Learned estimates of DFT results for known or invented materials

We ran ML-DFT-r2SCAN on SiRh3 (space group P63/mmc) and found that its stiffness coefficient c33 is 411 GPa.
When orthorhombic Fe2HfSi (space group Cmcm) is calculated with ML-DFT-r2SCAN, the reflectance (λ = 633 nm) is 54.3 %.
We ran ML-DFT-r2SCAN on monoclinic Ca2RhSi (space group P21/c) and found that its E_coh (SOC) is 4.19 eV/atom.
When cubic ThN(100) deposited on cubic LaAlO3(100) is calculated with ML-r²SCAN+rVV10, the shortest film–substrate distance is 2.21 Å.
We ran ML-r²SCAN+U on MnAlO(TaO4) (space group P21/c) and found that its vibrational free energy F_vib at T = 50 K is 73.8 meV atom⁻¹.
We ran ML-r²SCAN with spin–orbit coupling on trigonal In2SiF6 (space group P-3m1) and found that its r2SCAN band gap with spin-orbit coupling is 4.16 eV.
When a Se vacancy defect (Vac_Se) in rhombohedral ordered ZnS0.5Se0.5 (space group R3m) (growth conditions most conducive to defect formation) is calculated with ML-r²SCAN+rVV10 with HSE06 band edges (remark: further charges may be stable), the defect formation energy at the valence band maximum (q = +1) is 1.11 eV.
When rhombohedral TlTmSe2 (space group R-3m) (evaluated at temperature T = 300 K) is calculated with ML-r²SCAN+rVV10, the lattice thermal conductivity κL for 100 nm grains is 1.25 W/(m K).
We ran ML-DFT-r2SCAN on rhombohedral YGaN2 (space group R-3m) and found that its average volume per atom is 12.6 Å³/atom.
We ran ML-r²SCAN+rVV10 shifted to the HSE06 gap on FrRbPbS2 (space group C2/m) and found that its limiting efficiency of a 0.5-micrometre-thick solar cell based on the direct absorption spectrum is 10.2 %.
We ran ML-r²SCAN+rVV10 with HSE06 band edges on hexagonal MoTe2(0001) on orthorhombic ZnGeN2(100) and found that its conduction-band offset (film minus the substrate) is -0.85 eV.
When monoclinic Ga2AlAsO3 (space group Cm) is calculated with ML-r²SCAN+rVV10 and r²SCAN, the electron Fröhlich parameter αe is 0.76.